Machine-learning estimates, not calculations

compound	system	theory	remark	result
monoclinic HfO2	(Fe_Hf–K_Hf) defect complex	ML-estimated HSE	shallow levels aren't counted	transition level above valence band (0/-1) 1.11 eV
4H-SiC	(Pd_Si–Cu_i) defect complex	ML-HSE	-	binding energy (positive if they attract) (Pd_Si(-1) + Cu_i(+1) → Pd_Si–Cu_i(0)) 1.13 eV